All values below are estimates from a machine-learned model of what the named method would give, not calculations or measurements. Some random noise has been added.

Here the pairing energy for neutral defects (> 0 is attractive) for the Bi_Si-Mo_i complex in silicon (Si) is given by estimated DFT-HSE06 as 0.2 eV.
Estimated DFT-HSE06 predicts the binding energy Eb (neutral pair from neutral constituents, positive = bound) for the (Ga_Si–Re_Ge) defect complex in zinc blende Si₀.₅Ge₀.₅ (ordered alloy phase) to be 0.2 eV.
We report the estimated DFT-HSE06 association energy for neutral pair from neutral constituents (positive means attraction) for Ag on the Ge site adjacent to W on the Si site in zinc-blende Si₀.₅Ge₀.₅ (atomically ordered alloy) as 0.9 eV.
The estimated DFT-HSE06 value of the total binding energy for a vacancy decorated with one N and two Mg on adjacent substitutional sites in diamond cubic Si (Fd-3m, #227) (remark: all defects neutral) is about 6.06 eV.
Estimated stepwise interstitial binding energy for Li at an interstitial site held at a monovacancy with one Zn substituted in its first shell in diamond cubic Si (remark: all defects neutral) (estimated DFT-HSE06): 1.4 eV.
Method: estimated DFT-HSE06; property: interstitial detachment energy (cost of moving the added interstitial far from the cluster, all species neutral); structure: the vacancy-dopant cluster Bi2V in diamond cubic Si (Fd-3m) after capturing Ti at an interstitial site; value: about 2.1 eV.
